# Approximate values from a learned model (not simulated directly)

With ML-DFT-r2SCAN, we obtain for PtMnLa (Imma, No. 74) a C66 of 29 GPa.
Calculations on CaMg₅Sc₄ (P4/mmm, No. 123) with ML-DFT-r2SCAN yield a C66 of 53 GPa.
With ML-r2SCAN+rVV10, we obtain for C₁₉H₁₄IN (P1̄, No. 2) a C66 of 5 GPa.
Calculations on ZrInNbS₃ (Cmcm, No. 63) with ML-DFT-r2SCAN yield a C66 of 30 GPa.